Estimates, from a fitted model

compound | ML-estimated fundamental gap [eV]
Rb2Zn3S4: 3.82
In$_{2}$Te$_{0.1}$O$_{2.9}$: 3.04
Li7.75Na0.25PtO6: 2.64
Zr$_{0.95}$Ti$_{0.05}$O$_{2}$: 4.66
Mn$_{0.9}$Fe$_{0.1}$CuF$_{6}$: 2.27
Ba$_{3}$S$_{8}$Sb$_{2}$Sn: 1.66
monoclinic KLa$_{2}$Ta$_{0.5}$Nb$_{0.5}$O$_{6}$ [P2$_{1}$/c, No. 14]: 4.10
RbNdTe1.94S0.06: 2.20